Approximate values from a learned model for real and hypothetical materials (not calculations)

ML-DFT (r2SCAN) run on Al₄Ca₂IrNi₃ (No. 115) finished: bulk over shear modulus = 2.7
ML-DFT (r2SCAN) run on SiAl6 (Cmcm) finished: bulk over shear modulus = 2.8
ML-DFT (r2SCAN) run on HfIr₆Ta (No. 123) finished: bulk over shear modulus = 1.6
ML-r2SCAN+rVV10 run on LaS₆W₂ (No. 12) finished: bulk over shear modulus = 2.1